Wherever a method is named below, the value is a machine-learned estimate of what it would give, not a calculation or measurement. Some random noise has been added.

The value we adopt for the ML-estimated r2SCAN bulk-to-interface segregation energy of interstitial Hf at the interface of Tl on Ge(111) (remark: an idealized interface) is -2.0 eV.
When an interstitial Ni atom located at the Ge(111)/PdSi boundary (remark: an idealized interface) is treated with ML-estimated r2SCAN, the segregation energy (negative when the best interface site is more stable than a site inside the semiconductor) is -1.5 eV.
[ML-estimated r2SCAN] The segregation energy (dopant energy at the best interface site minus that inside the semiconductor) for an interface between MoAl5 (relaxed from COD 1522874) and Si(111) containing an interstitial Co atom (remark: an idealized interface) is about -2.7 eV.
Based on ML-estimated r2SCAN, the bulk-to-interface transfer energy (dopant energy at the best interface site minus that in the semiconductor) for substitutional Se on the Ge site placed at the V3Si (A15)-on-Ge(110) interface (remark: an idealized interface) is estimated at -2.7 eV.
For Er5Si3 (Mn5Si3 type) on Si(111) with an interstitial Cl atom at the interface (remark: an idealized interface), the interface segregation energy at the ML-estimated r2SCAN level of theory is about -6.99 eV.
The ML-estimated r2SCAN segregation energy (minimum dopant energy over interface sites minus its energy within the semiconductor) for a single Na interstitial at the boundary between Si(001) and a film of Er (remark: an idealized interface) is about -1.5 eV.
Result for Be occupying one Ge site placed at the Sb-on-Ge(110) interface (remark: an idealized interface), ML-estimated r2SCAN level, segregation energy per dopant atom: -0.5 eV.
When interstitial B at the boundary between Ge(110) and a film of YIn (remark: an idealized interface) is treated with ML-estimated r2SCAN, the segregation energy (negative when the best interface site is more stable than a site inside the semiconductor) is -2.8 eV.
Based on ML-estimated r2SCAN, the bulk-to-interface transfer energy (dopant energy at the best interface site minus that in the semiconductor) for the amorphous Si0.7Ge0.3O2/Si(001) heterointerface hosting the Co_i defect (remark: an idealized interface; a learned potential made the glass) is estimated at -0.41 eV.
For the segregation energy (best interface site versus semiconductor bulk, negative values favour pile-up) of Sc at an interstitial site at the junction of ZrIr2 (relaxed from COD 1522490) and Si(001) (remark: an idealized interface), ML-estimated r2SCAN yields -2.1 eV.
The table lists the ML-estimated r2SCAN segregation energy (final minus initial energy as the dopant leaves the semiconductor interior for the best interface site) for Al occupying one Si site at the interface of Si(110) with an overlayer of HfRh3 (remark: an idealized interface) as about -1.79 eV.
According to ML-estimated r2SCAN, the interface segregation energy (lowest-energy interface site minus semiconductor bulk site) for the Fe_i defect placed at the WGe2 (MoSi2 type)-on-Ge(111) interface (remark: an idealized interface) equals about -2.0 eV.
The ML-estimated r2SCAN number for the segregation energy (negative when the best interface site is more stable than a site inside the semiconductor) of substitutional Zn at the boundary between Si(110) and a film of Yb (remark: an idealized interface) is -1.8 eV.
Evaluating the minimum segregation energy (interface minus semiconductor interior, at the most favourable site) for an extra Li atom between lattice sites at the junction of TiCu2Al and Si(110) (remark: an idealized interface) with ML-estimated r2SCAN gives -0.62 eV.
Estimated dopant segregation energy (best interface site relative to the semiconductor interior, negative if the interface is preferred) for the Ni_i defect at the buried interface of GdSi2-covered Si(110) (remark: an idealized interface) (ML-estimated r2SCAN): about -2.0 eV.
When the Ag_i defect at the Nb/Si(110) interface (remark: an idealized interface) is treated with ML-estimated r2SCAN, the segregation energy (negative when the best interface site is more stable than a site inside the semiconductor) is -1.7 eV.
